Ba₂MgPt₃Ge₄ (P4̄m2) by ML-r2SCAN -> plasma frequency 4.3 eV
TiW3Si2 (Cmm2) by ML-r2SCAN -> plasma frequency 2.7 eV
SrCo4Ga8 (I4/mmm) by ML-r2SCAN -> plasma frequency 3.4 eV
LaYCSe (P4̄3m) by ML-r2SCAN -> plasma frequency 0.6 eV
YHfAlZnNi (P3m1) by ML-r2SCAN -> plasma frequency 2.9 eV
La4YNi3Se5 (R3m) by ML-r2SCAN -> plasma frequency 1.9 eV
Y₃GeTaCl₅ (P2₁/m) by ML-r2SCAN+rVV10 -> plasma frequency 1.5 eV
Sr₂Nb₂Cl (C2/c) by ML-r2SCAN -> plasma frequency 2.1 eV
La₂V₁₂Ga₄Sn₃ (P3̄m1) by ML-r2SCAN -> plasma frequency 1.7 eV
LaPd₂Ga (Pnma) by ML-r2SCAN -> plasma frequency 2.9 eV
RuPdGa₂ (P4/mmm) by ML-r2SCAN -> plasma frequency 5.1 eV
Y₆Pt₅Ag (Immm) by ML-r2SCAN -> plasma frequency 5.5 eV